These calculated values have been blurred a little, so none is exact

approximate HSE06 run on β-Si3N4, substitutional B on the Si sublattice next to Ge at a Si site (remark: some electrons of B_Si–Ge_Si(-3) may be the host's own) finished: transition level above valence band (-1/-3) = 5.18 eV
approximate HSE06 run on silicon, Au-on-Si substitution next to the Ga_Si substitutional defect (remark: at or just beyond a band edge in HSE06) finished: +2/+1 ionization level above the VBM = -0.14 eV